Properties predicted by machine learning (not calculations):

[ML-HSE06+D3] sodium mercury iodide NaHgI3 (space group P4_1): estimated electronic band gap = 2.76 eV
[ML-DD-RSH-CAM with spin-orbit coupling] Ba1 F1 P1 S4 Zn1 (space group P-1): estimated electronic band gap = 4.88 eV